Approximate values from a learned model for real and hypothetical materials

We ran ML-r²SCAN+rVV10 on monoclinic As14Ba3 (P21/c) and found that its effective mass of holes is 1.67 mₑ.

When orthorhombic AgRbS3Th (Cmcm) is calculated with ML-r²SCAN+rVV10, the effective mass of holes is 1.65 mₑ.

When trigonal MnO6PoRa (P312) is calculated with ML-r2SCAN, the effective mass of holes is 10.0 mₑ.

When monoclinic KLiPbS2 (C2/m) is calculated with ML-r²SCAN+rVV10, the effective mass of holes is 2.37 mₑ.

We ran ML-r²SCAN+rVV10 on Al2SbN (I-42d) and found that its effective mass of holes is 0.51 mₑ.

When triclinic Br10C14Cs4 (P-1) is calculated with ML-r²SCAN+rVV10, the effective mass of holes is 2.74 mₑ.

When hexagonal Cd4Ge4O24STe3 (P61) is calculated with ML-r²SCAN+U, the effective mass of holes is 11.2 mₑ.

When orthorhombic BaCuS2SeSm (Cmcm) is calculated with ML-r2SCAN, the effective mass of holes is 1.01 mₑ.

When rhombohedral BiCaO6Y2 (R3) is calculated with ML-r2SCAN, the effective mass of holes is 13.3 mₑ.

When monoclinic C8H14N2O5 (Cc) is calculated with ML-r²SCAN+rVV10, averaged at 300 K, the average hole effective mass is 9.3 mₑ.

When trigonal Cu3F9NaPbSc (P-31c) is calculated with ML-r2SCAN, the effective mass of holes is 27.4 mₑ.

We ran ML-r2SCAN on rhombohedral Ca2O8SrV2 (R-3m) and found that its effective mass of holes is 2.62 mₑ.